Surrogate-model predictions

{"formula": "monoclinic HfO2", "case": "+2 state of the Si interstitial", "xc": "ML-HSE06", "kinetic barrier to long-range diffusion [eV]": 2.75}